# Neural-network predictions for possibly hypothetical materials (not calculations)

AgMg(110)–ZnF2(110) interface / ML-r2SCAN+rVV10 (remark: this method failed a lab check) / ideal work of separation (W_sep) 1.15 J/m²
TiIn2Cu (P2/m) / ML-DFT (r2SCAN) / predicted electronic band gap 0.00 eV